# Properties predicted by machine learning

## MgP<sub>3</sub>NOF<sub>18</sub> [P1]
ML-r2SCAN+rVV10 results
formation energy from the elements: -2.63 eV/atom